ML estimates for materials that may not exist (not simulated directly)

Calculations on a Cs2PtCl6(111) (Fm-3m)/ZnGeN2(010) (Pna2_1) stack with ML-r²SCAN+rVV10 with HSE06 band edges yield a conduction offset (film less substrate) of -1.4 eV.
With ML-r²SCAN+rVV10, we obtain for Ba3O (No. 71) a universal anisotropy index of 1.8.
Calculations on VPt2Ag (No. 123) with ML-r²SCAN yield a mean interband ε2 from 800 to 2500 nm of 47.
With ML-r²SCAN+rVV10, we obtain for a film of W(110) on B2O3(01−11) (trigonal boria type) (remark: this method failed a lab check) a work of adhesion (at most twice the metal's surface energy) of 0.7 J/m².
With ML-r²SCAN, we obtain for Ba3Sr2Pt (No. 71) a daylight through a 10 nm film of 57 %.
Calculations on Ra4BaS5 (No. 87) with ML-HSE06 yield a predicted least direct gap of 3.2 eV.
Calculations on Ag3InTl (No. 63) with ML-r²SCAN yield a reflectance (650 nm) of 77 %.
With ML-r²SCAN, we obtain for Zn17Ag2 (No. 166) an interband ε2 (5 eV) of 1.9.
Calculations on Ti2S (No. 166) with ML-r²SCAN yield a least unscreened plasma energy over polarisations of 2.6 eV.
With ML-r²SCAN, we obtain for Cu3TiSe4 (No. 215) (at 300 K) a frequency below which heat is carried (90%) of 61 cm-1.
With ML-r²SCAN, we obtain for CaGa3Sb3Ru2Rh3 (No. 1) a lowest plasma frequency of 1.9 eV.
With ML-r²SCAN, we obtain for CaZn2Si2 (No. 139) an absorption of a small sphere in water (400 to 700 nm) of 9 μm²/μm³.